Surrogate-model predictions for known or invented materials (not first-principles results)

Calculations on Ba3CaH12LiNa3 in #1 with ML-HSE06 yield a predicted band gap of 3.67 eV. Calculations on Cs2NaGaAs2 in Cmce with ML-HSE06 yield a predicted band gap of 1.55 eV. Calculations on AsLi2S4Tl in #121 with ML-HSE06 yield a predicted band gap of 2.37 eV. Calculations on NaO4PbSc in #26 with ML-HSE06 yield a predicted band gap of 2.79 eV. Calculations on Cd12SSe15Zn4 in #160 with ML-DD-RSH-CAM with spin-orbit coupling yield a predicted band gap of 2.06 eV. With ML-HSE06, we obtain for Al2La2Si5Sr2Zn2 in #12 a predicted band gap of 0.00 eV. Calculations on CoNiTe6 in #148 with ML-HSE06 yield a predicted band gap of 0.00 eV. Calculations on Ga4O3(AsO4)2 in P-1 with ML-G0W0 with spin-orbit coupling yield a predicted band gap of 5.08 eV. With ML-HSE06, we obtain for BaOSnSr2 in #123 a predicted band gap of 0.00 eV. Calculations on La4Mg9N20Sr3W4 in #123 with ML-GW (G₀W₀@r²SCAN) yield a predicted band gap of 2.19 eV. With ML-HSE06, we obtain for NaCuS2 in C2/m a predicted band gap of 0.82 eV. Calculations on CaNi3Sn2 in #194 with ML-HSE06 yield a predicted band gap of 0.00 eV. Calculations on CuHf2O5 in Pba2 with ML-HSE06 yield a predicted band gap of 3.41 eV. Calculations on Sr2BaGe2N2 in P21/m with ML-HSE06 yield a predicted band gap of 0.00 eV. Calculations on KRb2V3Cu6O12 in P21/m with ML-HSE06 yield a predicted band gap of 2.96 eV. With ML-HSE06, we obtain for Co6Ti2W in #12 a predicted band gap of 0.00 eV.